AuPt5Mn2 (Cmcm) was studied in ML-r2SCAN, where its plasma frequency ωp equals 4.15 eV.
Within ML-r2SCAN, Re3Ti on top of a-SiO2 (remark: a learned potential made the glass; this method failed a lab check) is found to have an effective work function of the metal on the dielectric of 4.00 eV.
Within ML-HSE06, melt-quenched amorphous germanium-phosphorus-tellurium-selenium (37 at.% Ge, 8 at.% P, 44 at.% Te and 11 at.% Se) (remark: a learned potential made the glass) is found to have a predicted Eg excluding tail states of 1.31 eV.
a stack of two PtTeSe monolayers was studied in ML-r2SCAN+rVV10 (remark: this method failed a lab check), where its W_sep equals 0.387 J/m².
Within ML-r2SCAN, melt-quenched amorphous tungsten-indium-tellurium (17 at.% W, 13 at.% In and 70 at.% Te) (remark: a learned potential made the glass) is found to have a static dielectric constant of 23.5.
Within ML-r2SCAN+rVV10, MgCdTeSe (R3m) (remark: without LO-TO splitting) is found to have a highest phonon wavenumber at q = 0 (without LO–TO splitting) of 261 cm⁻¹.
AlNiTiLi (F-43m) was studied in ML-HSE06, where its ε∞ equals 21.3.
Within ML-r2SCAN, the (001) facet of ThMnRb2Te4 (Fddd) is found to have an ionisation energy of 4.23 eV.
Within ML-HSE06 with spin–orbit coupling, the junction between InP and In0.25Al0.6875Ga0.0625As (substrate: InAs(110)) (remark: this method failed a lab check) is found to have a conduction band offset of the second layer with respect to the first layer of 0.33 eV.
a stack of two ZrSeS monolayers was studied in ML-r2SCAN+rVV10 (remark: this method failed a lab check), where its W_sep equals 0.278 J/m².
Li2CO3(001) (zabuyelite structure) with a Tl(0001) overlayer was studied in ML-r2SCAN+rVV10 with HSE06 band edges, where its Schottky barrier to the conduction band equals 3.04 eV.
InCr8Ta3 (P3m1) was studied in ML-r2SCAN, where its E_f equals 0.19 eV per atom.
Within ML-r2SCAN, Pd3WTa4 (P4/mmm) is found to have a plasma frequency ωp of 5.09 eV.
Within ML-r2SCAN+rVV10, Rb3CuSe4 (P212121) is found to have an E_f of -0.85 eV per atom.
the junction between CdSe and ZnxMg1−xTe (x = 0.1875) (substrate: CdTe(110)) was studied in ML-HSE06 with spin–orbit coupling (remark: this method failed a lab check), where its valence band offset of the first layer with respect to the second layer equals -0.03 eV.
Within ML-HSE06 with spin–orbit coupling, the junction between InxAl1−xP (x = 0.75) and ZnxCd1−xS (x = 0.5) (substrate: GaAs(001)) (remark: this method failed a lab check) is found to have a valence band offset of the first layer with respect to the second layer of 0.96 eV.
ZnSeO4·H2O (C2/c) (at 300 kelvin) was studied in ML-r2SCAN, where its κ_lat without phonon-isotope scattering equals 2.21 W m⁻¹ K⁻¹.
Within ML-HSE06, Ga3Li7C18 (P3m1) is found to have a predicted bandgap energy of 0.03 eV.
Within ML-r2SCAN, the Rh2Si–N-terminated diamond(001) interface is found to have an interface energy E_int of 3.83 J/m².
a Cd(0001) contact to 1L PbI2 was studied in ML-r2SCAN+rVV10, where its energy per unit area to separate the interface into unrelaxed slabs equals 0.26 J/m².
melt-quenched amorphous Hf28.3La3.8Mg2.8O65.1 was studied in ML-r2SCAN with HSE06's shift (remark: a learned potential made the glass; this method failed a lab check), where its predicted E_Tauc equals 5.55 eV.
LiY4Cu3 (R-3m) was studied in ML-r2SCAN, where its predicted bandgap energy equals 0.00 eV.
Within ML-HSEsol, Ni9Zn3Mg4S16 (Cmce) is found to have a predicted bandgap energy of 1.88 eV.
Within ML-r2SCAN+rVV10 with HSE06 band edges, the ZnO(11-20)/UO3(100) heterojunction is found to have a valence band offset of the film with respect to the substrate of -0.16 eV.
Within ML-r2SCAN+rVV10, Sr2HfTaO6 (P21/c) is found to have a predicted bandgap energy of 0.00 eV.
Within ML-PBE0, CuCa7Sr24O32 (R3m) is found to have a predicted bandgap energy of 3.67 eV.
Within ML-HSE06 with spin–orbit coupling, the junction between AlAs1−xPx (x = 0.6875) and GaAs (substrate: In0.25Ga0.75As(001)) (remark: this method failed a lab check) is found to have a valence band offset of the first layer with respect to the second layer of -0.74 eV.
Within ML-r2SCAN, Co2TiMg (Pnma) is found to have a plasma frequency ωp of 2.20 eV.
Within ML-r2SCAN+rVV10, Ca2Si(001) on a MgSiN2(100) substrate (remark: this method failed a lab check) is found to have an ideal work of separation of 1.71 J/m².
Within ML-HSE06, P on Se's site in FrAsSe2 (Pbca) (remark: further charges may be stable) is found to have an acceptor ionization energy (1−/0) of 0.88 eV.
The (103) facet of Cr2Ca2CsF11 (I4/mmm) (from the bulk band edges) was studied in ML-HSE06, where its ionisation energy equals 8.17 eV.
Within ML-r2SCAN+U, ordered Ba0.75Sr2.25CrMo2O9 (R-3m) is found to have a bulk elastic modulus of 174 GPa.